Surrogate-model predictions

Calculations on Zr migration by the interstitial mechanism in WSe2 [P63/mmc] (bulk 2H, charge +4) with ML-predicted r2SCAN yield a migration barrier of 1.58 eV.
Calculations on the P_O substitutional defect as a nearest neighbour of Te occupying one O site in wurtzite ZnO with surrogate HSE06 yield a binding energy (positive if they attract) (P_O(0) + Te_O(0) → P_O–Te_O(0)) of 0.55 eV.
With ML-estimated HSE06, we obtain for substitutional Te on the O site and Li at an interstitial site side by side in baddeleyite-type HfO2 (remark: shallow levels aren't counted) a +3/+1 ionization level above the VBM of 1.84 eV.
Calculations on Ga on Si's site next to interstitial Cl in 4H-SiC with surrogate HSE06 yield a binding energy associated with Ga_Si(-1) + Cl_i(-1) → Ga_Si–Cl_i(-2) of -0.14 eV.
With estimated HSE06, we obtain for interstitial La atoms with charge +3 in ZnSe [F-43m] (zinc-blende) an activation energy for migration of 1.31 eV.
Calculations on a La atom occupying a Sc site next to the Sc vacancy in bixbyite Sc2O3 with ML-estimated HSE06 yield a Fermi-level-dependent binding energy at the conduction band's bottom of 0.42 eV.
Calculations on interstitial Li next to interstitial vanadium (V, which isn't a vacancy) in diamond-cubic Ge [Fd-3m] with ML-predicted HSE06 hybrid DFT yield a pairing energy (neutral pair from neutral constituents, > 0 is attractive) of 0.51 eV.
With ML-HSE06, we obtain for substitutional C on the Ga site with Ba at a site normally held by Ga as its nearest neighbour in α-GaN a E_B (neutral) of 3.8 eV.